Estimated by a model fitted to DFT

o-hafnium oxide [Pca21], nearest-neighbor Li_Hf–Mg_Hf pair / ML-estimated HSE / binding energy Eb (energy released on pairing) for Fermi energy at mid-gap: -0.82 eV